Approximate values from a learned model for known or invented materials (not simulated directly).

Si3P4 [P-43m] by ML-r2SCAN meta-GGA => highest longitudinal phonon frequency at gamma 514 cm-1